Estimates for ideal, clean interfaces

When Fm-3m Rh(111) on I-42d CaGeN2(001) is calculated with estimated r²SCAN+rVV10 (remark: this method failed a lab check: work of separation), the work of separation is 2.85 J/m².

When P21/m TaS3(10-1) on F-43m BAs(110) is calculated with estimated r²SCAN+rVV10 (remark: this method failed a lab check: work of separation), the work of separation is 0.38 J/m².

We ran estimated r²SCAN+rVV10 on orthorhombic platinum dioxide (100) covered by rhombohedral iron borate (10-11) and found that its work of separation is 1.24 J/m².

We ran estimated r²SCAN+rVV10 on monoclinic Co2Al9(001) covered by cubic TmMg(110) and found that its work of separation is 2.79 J/m².

We ran estimated r²SCAN+rVV10 on palladium(111)/Ti-terminated calcium titanate (010) (remark: this method failed a lab check: a work of adhesion's change between two substrates) and found that its work of separation is 1.33 J/m².

When cubic hafnium dodecaboride (100) covered by cubic YIr2(110) is calculated with estimated r²SCAN+rVV10, the work of separation is 4.5 J/m².

When P63/mmc TiSe(10-10) on P42/ncm AuBr(001) is calculated with estimated r²SCAN+rVV10 (remark: this method failed a lab check: work of separation), the work of separation is 0.22 J/m².

We ran estimated r²SCAN+rVV10 on hafnium oxide (100) (Pca2_1) covered by orthorhombic K2PtS2(001) and found that its work of separation is 0.42 J/m².

When Im-3m Nb(110) on Pm-3m HoTl(111) is calculated with estimated r²SCAN+rVV10, the work of separation is 2.72 J/m².

We ran estimated r²SCAN+rVV10 on hexagonal yttrium fluorosulfide (10-10) covered by tetragonal lead titanate (210) and found that its work of separation is 1.13 J/m².

We ran estimated r²SCAN+rVV10 on cerium(001)/B-terminated vanadium diboride (0001) (remark: this method has passed no lab check, and failed one on pairs that react) and found that its work of separation is 4.4 J/m².

We ran estimated r²SCAN+rVV10 on cubic ruthenium ditelluride (111) covered by trigonal CaCd2As2(0001) and found that its work of separation is 0.94 J/m².

When cubic lanthanum tristannide (100) covered by tetragonal Ti5Si4(001) is calculated with estimated r²SCAN+rVV10, the work of separation is 2.6 J/m².

We ran estimated r²SCAN+rVV10 on barium(110)/pentamolybdenum trisilicide (101) (remark: this method has passed no lab check, and failed one on pairs that react) and found that its work of separation is 2.1 J/m².

We ran estimated r²SCAN+rVV10 on Cmcm Y3Ge4(001) on Fm-3m KBr(110) (remark: this method failed a lab check: work of separation) and found that its work of separation is 0.55 J/m².

We ran estimated r²SCAN+rVV10 on tetragonal tin dioxide (101) covered by orthorhombic silicon diselenide (100) and found that its work of separation is 0.29 J/m².